These calculated values have been blurred a little, so none is exact

Compound, Symmetry, Case, Method, Remark, Result
monoclinic HfO2, P21/c, pair made of a C-on-O substitution and an Y-on-Hf substitution, approximate HSE06, -, binding energy for (C_O–Y_Hf)^× formed from C_O^• + Y_Hf′ (positive = bound) 0.5 eV
4H-SiC, P63mc, pair made of a B-on-C substitution and a Sc-on-Si substitution, approximate HSE06, B_C–Sc_Si(+3) can rearrange into a lower defect; B_C–Sc_Si(+3) has rearranged away from the named sites; B_C–Sc_Si can rearrange into a lower defect, transition level (0/3+) above E_v 0.78 eV